monoclinic K₃O₁₈PdTiV₅ [#15]; ML-DFT-r2SCAN; electronic permittivity 4.26
AlGaN$_{2}$ (0001)–TiSb interface; ML-DFT-r2SCAN; interface energy 0.10 J/m²
rhombohedral WGaN$_{3}$ [#161]; ML-DFT-r2SCAN; mean lattice thermal conductivity with one isotope of each element at 300 K by the Boltzmann equation in r2SCAN 8.9 W/(m K)
orthorhombic CaSi (calcium monosilicide) [#63], neutral $\mathrm{v_{Ca}}$ center, Ca-rich; ML-DFT-r2SCAN; formation energy 2.20 eV
Ca2WN3 [C2/m]; ML-DFT-r2SCAN; formation energy -1.07 eV per atom
Si (100)–ZrIr$_{2}$ interface, with S segregated at the interface; ML-r2SCAN with HSE06 band edges (remark: this method failed a lab check); electron barrier 0.41 eV
Fm-3m BaS(100) on Pmn21 Cu2HgSiS4(010); ML-r2SCAN+rVV10 with HSE06 band edges; valence offset (film less substrate) -0.21 eV
amorphous Si$_{24.9}$B$_{12.5}$Mg$_{4.2}$O$_{29.8}$N$_{28.6}$; ML-DFT-r2SCAN (remark: a learned potential made the glass); static dielectric constant 6.13
(010) monoclinic WNbZrN$_{5}$ surface [#14], from the bulk band edges; ML-DFT-HSE06; ionization energy 6.77 eV
monoclinic Mg$_{5}$Sc$_{4}$Ni [#12]; ML-DFT-r2SCAN; phonon-limited resistivity at 300 K 47 μΩ cm
tetragonal TaGe$_{2}$ (tantalum digermanide) [#141], (103) facet; ML-DFT-PBEsol; work function 4.47 eV
PtSb2 [Pa-3], C on Sb's site; ML-DD-RSH-CAM (remark: further charges may be stable); transition level above valence band (0/-1) 0.04 eV
hexagonal Co (10$\bar{1}$0) on top of orthorhombic MgSiN$_{2}$ (100); ML-r2SCAN+rVV10 with HSE06 band edges (remark: this method failed a lab check); electron barrier 3.13 eV
interface between Ag (111) and Zr-terminated CaZrO$_{3}$ (010); ML-r2SCAN+rVV10 (remark: this method failed a lab check); work of separation 0.90 J/m²
TiFeCuIrPd2 [P4/mmm]; ML-DFT-r2SCAN; bulk modulus 199 GPa
Fe3SnZr2(PO4)6 [P1]; ML-DFT-HSE06; estimated band gap 1.55 eV
(100) orthorhombic Zn$_{8}$Cu$_{3}$Sr$_{3}$ surface [#71]; ML-DFT-r2SCAN; surface energy 0.88 J/m²
(10$\bar{1}$0) hexagonal CoMgB surface [#180]; ML-RPBE; adsorption energy of C by RPBE 1.83 eV
orthorhombic Ge$_{4}$Se$_{9}$ [#29], $\mathrm{Cl_{Se}}$ center; ML-DD-RSH-CAM (remark: further charges may be stable); transition level above valence band (+1/0) 1.62 eV
La2Ti2Cr2FeSbO14 [P1], at 300 K; ML-r2SCAN+U; isotopically pure lattice thermal conductivity 4.6 W/(m K)
BiAlO3 [P21/c]; ML-DFT-r2SCAN; mean lattice thermal conductivity with one isotope of each element at 300 K by the Boltzmann equation in r2SCAN 2.71 W/(m K)
(001) triclinic Se$_{6}$H$_{3}$B$_{3}$F$_{9}$K$_{3}$ surface [#2], from the bulk band edges; ML-r2SCAN+rVV10; ionization energy 5.28 eV
amorphous Mg$_{19}$Si$_{17}$Y$_{4.4}$O$_{59.6}$; ML-DFT-r2SCAN (remark: a learned potential made the glass); estimated gap with tail states 4.35 eV
monoclinic Al$_{2}$MgTe$_{4}$ [#12]; ML-r2SCAN+rVV10; electron effective mass 0.34 electron masses
interface of Sr$_{0.5}$Pb$_{0.5}$TiO$_{3}$ with LaAlO$_{3}$, pseudomorphic on SrTiO$_{3}$(001); an ML model of a dielectric-dependent hybrid with spin–orbit coupling (remark: this method failed a lab check); electron barrier from the first layer into the second 1.79 eV
Bi2W2O9 [Pbcn], Nb on W's site, in the growth that favours it most; ML-r2SCAN with HSE06 band edges (remark: further charges may be stable); formation energy with Fermi level in mid gap 0.84 eV
P42/mnm TiO2(100) on I-42d CuInSe2(103); ML-r2SCAN+rVV10 with HSE06 band edges; valence offset (film less substrate) -2.53 eV
SiGe (100)–NbGe$_{2}$ interface; ML-DFT-r2SCAN; interface energy 1.24 J/m²
orthorhombic Al$_{2}$Os$_{5}$Na [#71]; ML-DFT-r2SCAN; formation energy 0.02 eV per atom
B1 NaI (100)/cubic Ge (100) stack, coincidence cell 2; ML-r2SCAN+rVV10 with HSE06 band edges; valence offset (film less substrate) -2.50 eV
(110) orthorhombic PdNi$_{3}$ surface [#25]; ML-RPBE; adsorption energy of OH by RPBE 0.06 eV
orthorhombic PdSb$_{2}$P [#25]; ML-DFT-r2SCAN; plasma frequency 5.47 eV